1. thallium cerium tin sulfide (Tl3Ce3SnS8) (R-3m, no. 166): ML-r2SCAN+rVV10 shear modulus 20.6 GPa
2. Ti-Au-Zn compound TiAuZn4 (P6/mmm, no. 191): ML-r²SCAN shear modulus 47.3 GPa